Every entry in this file is a machine-learned estimate of what the listed functional would return, not a calculated or measured result. Some random noise has been added.

For a layer of Nb(110) on a substrate of Ru-ended caesium chloride-type RuSi(111) with S at a coverage of 1/3 ML sandwiched between them (remark: not checked against measurements), the relaxed separation work (lower of the values for leaving the impurity on the film or on the substrate) at the estimated r2SCAN level of theory is about 2.0 J/m2.
This section concerns the interface between Cd(0001) and baddeleyite-type ZrO2(111) containing Ti at an areal density of 8.8 nm^-2 (remark: not checked against measurements), whose interfacial work of separation (both surfaces relaxed, impurity retained by the one that binds it more strongly) in estimated r2SCAN is 2.1 J/m2.
Applied to the Cd(0001)/LiNbO3(11-20) (lithium niobate structure) interface after the addition of an amount of B equivalent to 1/3 ML (remark: this method failed a lab check: a work of adhesion's change between two substrates), estimated r2SCAN+rVV10 gives the relaxed work of adhesion as 0.4 J/m2.
System: an interface holding 10.7 atoms/nm² of Mg between Ru(0001) and Ti-ended tetragonal perovskite-type PbTiO3(100) (remark: this method failed a lab check: a work of adhesion's change between two substrates); functional: estimated r2SCAN+rVV10; interfacial work of separation (both surfaces relaxed, impurity retained by the one that binds it more strongly): 2.2 J/m2.
Note on Ag(001) on MgF2(100) (rutile structure) with O at an areal density of 3.6 nm^-2 between them (remark: this method failed a lab check: a work of adhesion's change between two substrates): interfacial work of separation with estimated r2SCAN+rVV10 is about 0.7 J/m².
In this work, the relaxed separation energy per unit area for the Pt(111)/Al2SiO5(001) (andalusite structure) boundary decorated with an amount of S equivalent to 0.35 ML (remark: this method failed a lab check: a work of adhesion's change between two substrates) at the estimated r2SCAN+rVV10 level is 0.64 J/m².
Note that the estimated r2SCAN relaxed separation energy per unit area for the Y(0001)/tetragonal zirconia-type ZrO2(001) boundary decorated with 2.8e14 atoms/cm² of C (remark: not checked against measurements) is about 1.8 J/m².
In estimated r2SCAN, the relaxed work of separation (impurity left on the energetically preferred surface) associated with the Al(111)/TaB(111) (CrB structure) junction incorporating H at a coverage of 0.79 ML (remark: not checked against measurements) is 1.16 J/m².
The estimated r2SCAN result for the relaxed film-substrate work of separation of Pt(001)/orthorhombic perovskite-type NaTaO3(120) with H at an areal density of 6.2 nm^-2 between film and substrate (remark: not checked against measurements) is 0.3 J/m².
Entry for a layer of Rh(111) on a substrate of baddeleyite-type ZrO2(-111) with an amount of Cr equivalent to 3/4 ML sandwiched between them (remark: not checked against measurements): estimated r2SCAN separation energy per unit area (after relaxation, impurity kept on the side that minimizes the energy) = 1.7 J/m2.
The estimated r2SCAN+rVV10 result for the relaxed separation work of the interface between Ir(111) and Fe2P-type Pd2Si(0001) containing B at a dose of 4.6e14 cm^-2 (remark: this method has passed no lab check, and failed one on pairs that react) is 3.5 J/m2.
Next is Rh(001)/β-gallia-type Ga2O3(100) with 2.8e14 atoms/cm² of Cl between film and substrate (remark: this method failed a lab check: a work of adhesion's change between two substrates), where estimated r2SCAN+rVV10 puts the interfacial work of separation at 0.5 J/m².
At the estimated r2SCAN+rVV10 level, the relaxed separation work (lower of the values for leaving the impurity on the film or on the substrate) for the Bi(0001)/baddeleyite-type ZrO2(001) boundary decorated with 1.3e15 P atoms per square centimetre (remark: this method failed a lab check: a work of adhesion's change between two substrates) is about 0.12 J/m².
Density functional theory with estimated r2SCAN puts the film-substrate work of separation (including relaxation, with the impurity remaining on the surface where it is more stable) for Zn(0001) on rutile-type TiO2(110) with O impurities at 5.2e14 cm⁻² trapped beneath the film (remark: not checked against measurements) at 0.9 J/m2.
Property: relaxed work of separation (impurity left on the energetically preferred surface); system: the Pd(001)-on-baddeleyite-type ZrO2(-111) interface carrying B at a dose of 1.4e15 cm^-2 (remark: not checked against measurements); estimated r2SCAN value: 1.0 J/m².
Result for the Sc(0001)-on-TiSi-ended Ti5Si3(0001) (Mn5Si3 structure) interface carrying 0.19 ML of B (remark: this method has passed no lab check, and failed one on pairs that react), estimated r2SCAN+rVV10 level, work of separation: 3.38 J/m2.
Entry for W(110) bonded to HfO2(110) (polar orthorhombic hafnia structure) with O at a dose of 6.8e14 cm^-2 in between (remark: this method failed a lab check: a work of adhesion's change between two substrates): estimated r2SCAN+rVV10 film-substrate work of separation (including relaxation, with the impurity remaining on the surface where it is more stable) = 1.62 J/m².
